Estimated by a model fitted to DFT

Calculations on Pd₂Si(0001) on top of VIr₃(111) with ML-r2SCAN+rVV10 yield a work of separation of 3.98 J m⁻². Calculations on Ti₃B₄(001) on top of Li(110) with ML-r2SCAN+rVV10 yield a work of separation of 1.66 J m⁻². Calculations on Ta₆S(001) on top of BeF₂(10-10) with ML-r2SCAN+rVV10 (remark: this method failed a lab check: work of separation) yield a work of separation of 0.93 J m⁻². Calculations on Ti₂N(111) on top of ZnV₂O₆(001) with ML-r2SCAN+rVV10 (remark: this method failed a lab check: work of separation) yield a work of separation of 3.3 J m⁻². Calculations on Cu(111) on top of Zr₅Te₄(110) with ML-r2SCAN+rVV10 yield a work of separation of 1.58 J m⁻². With ML-r2SCAN+rVV10, we obtain for ZnWO₄(010) on top of AgCd₂GaS₄(100) a work of separation of 0.62 J m⁻². With ML-r2SCAN+rVV10, we obtain for Pd(001) on B-ended ReB2(0001) (rhenium diboride structure) (remark: this method has passed no lab check, and failed one on pairs that react) a work of separation of 3.44 J m⁻². Calculations on Sr₂NBr(0001) on top of BaPdS₂(010) with ML-r2SCAN+rVV10 yield a work of separation of 0.33 J m⁻². Calculations on NbRu(110) on top of PtCoO₂(11-20) with ML-r2SCAN+rVV10 yield a work of separation of 4.13 J m⁻². Calculations on Mo₂B(211) on top of Pt(100) with ML-r2SCAN+rVV10 yield a work of separation of 5.19 J m⁻². With ML-r2SCAN+rVV10, we obtain for Zr(10-10) on top of Cr₃C(010) a work of separation of 4.69 J m⁻². Calculations on a Ba(110) coating on Mo-terminated Mo₃Si(001) with ML-r2SCAN+rVV10 (remark: this method has passed no lab check, and failed one on pairs that react) yield a work of separation of 1.95 J m⁻². Calculations on Fm-3m Rb2PtCl6(100) on P63/mmc CaIn2P2(0001) with ML-r2SCAN+rVV10 yield a work of separation of 0.34 J m⁻². Calculations on ZrSi₂(010) on top of TlF(100) with ML-r2SCAN+rVV10 (remark: this method failed a lab check: work of separation) yield a work of separation of 1.44 J m⁻². Calculations on PdGe(101) on top of TaAs(001) with ML-r2SCAN+rVV10 yield a work of separation of 3.68 J m⁻². With ML-r2SCAN+rVV10, we obtain for Mo₂N(100) on top of YbHg(100) a work of separation of 2.41 J m⁻².